However they are worded, all statements below give machine-learned estimates of the named method's results, not calculations or measurements. Some random noise has been added.

When the In_Si substitutional defect in the interfacial region of ScPt3 (relaxed from COD 1523300)/Si(111) (remark: an idealized interface) is treated with ML-predicted r2SCAN, the segregation energy (dopant energy at the best interface site minus that inside the semiconductor) is -1.2 eV.
According to ML-predicted r2SCAN, the segregation energy per dopant atom for the Ag interstitial in the interfacial region of Cr/Ge(111) (remark: an idealized interface) equals about -0.8 eV.
In ML-predicted r2SCAN, the bulk-to-interface transfer energy (dopant energy at the best interface site minus that in the semiconductor) associated with an extra Al atom between lattice sites at the plane of contact between Ni2Si and SiGe(110) (remark: an idealized interface) is about -3.2 eV.
System: substitutional As at the buried interface of amorphous Ta0.8B0.2O2.3-covered Si3Ge(001) (remark: an idealized interface; a learned potential made the glass); functional: ML-predicted r2SCAN; minimum segregation energy (interface minus semiconductor interior, at the most favourable site): about -0.53 eV.
For reference, the ML-predicted r2SCAN dopant segregation energy (best interface site relative to the semiconductor interior, negative if the interface is preferred) for Cl at an interstitial site at the interface that Si3Ge(001) forms with amorphous Al2O3 (remark: an idealized interface; a learned potential made the glass) is -2.49 eV.
As for an interface between Hf5Si3 and Ge(111) containing Be substituting for Ge (remark: an idealized interface), the interfacial segregation energy (energy at the preferred interface site, taking the semiconductor interior as zero) with ML-predicted r2SCAN comes out at -1.6 eV.
Note that the ML-predicted r2SCAN segregation energy per dopant atom for interstitial Ru at the interface of SiGe(001) with an overlayer of amorphous Nb0.9Ti0.1O2.45 (remark: an idealized interface; a learned potential made the glass) is 0.3 eV.
Applied to the H interstitial at the Si(111) face beneath a layer of MgPd (remark: an idealized interface), ML-predicted r2SCAN gives the solute segregation energy (energy with the dopant at its preferred interface site less that with it in the semiconductor) as -0.6 eV.
The ML-predicted r2SCAN value of the segregation energy (final minus initial energy as the dopant leaves the semiconductor interior for the best interface site) for Co at an interstitial site located at the SiGe(110)/YGe boundary (remark: an idealized interface) is about -1.78 eV.
In this work, the interfacial segregation energy (energy at the preferred interface site, taking the semiconductor interior as zero) for the Nb3Ge (A15)/Si(111) heterointerface hosting the Fe interstitial (remark: an idealized interface) at the ML-predicted r2SCAN level is about -2.4 eV.
Evaluating the interface segregation energy for the C-on-Si substitution at the junction of Fe3Si and SiGe(110) (remark: an idealized interface) with ML-predicted r2SCAN gives about -0.5 eV.
For Ga at a site normally held by Si at the boundary between SiGe(110) and a film of Ti5Ge3 (Mn5Si3 type) (remark: an idealized interface), we find the ML-predicted r2SCAN interfacial dopant segregation energy to be -0.3 eV.
Checked the ML-predicted r2SCAN segregation energy (minimum dopant energy over interface sites minus its energy within the semiconductor) for one Cr atom in an interstitial position at the plane of contact between Rh and Si(111) (remark: an idealized interface) and got -1.6 eV.
